Estimated by a model fitted to DFT

Im-3m Li(110) on Fm-3m ZrB12(110) was studied in ML-predicted r2SCAN+rVV10, where its work of separation equals 3.02 J/m².

L21 Co2FeAl(110) on an ilmenite-type CaSnO3(10-14) substrate was studied in ML-predicted r2SCAN+rVV10 (remark: this method failed a lab check: work of separation), where its work of separation equals 1.76 J/m².

Mo2C(101) with a Pt(111) overlayer was studied in ML-predicted r2SCAN+rVV10 (remark: this method has passed no lab check, and failed one on pairs that react), where its work of separation equals 4.14 J/m².

hexagonal TiB2(0001) on a rhombohedral Ga2O3(0001) substrate was studied in ML-predicted r2SCAN+rVV10 (remark: this method failed a lab check: work of separation), where its work of separation equals 3.62 J/m².

Ca(001) on ZrN(001) (rock salt structure) was studied in ML-predicted r2SCAN+rVV10 (remark: this method has passed no lab check, and failed one on pairs that react), where its work of separation equals 1.3 J/m².

hexagonal Ni3N(11-21) on an orthorhombic Ni2Ge(100) substrate was studied in ML-predicted r2SCAN+rVV10, where its work of separation equals 3.2 J/m².

Within ML-predicted r2SCAN+rVV10, orthorhombic PbZrO3(001) on a tetragonal AgIn5Se8(001) substrate is found to have a work of separation of 0.69 J/m².

Within ML-predicted r2SCAN+rVV10, rock-salt HoS(100) on a rhombohedral Sr2NBr(10-11) substrate (remark: this method failed a lab check: work of separation) is found to have a work of separation of 0.68 J/m².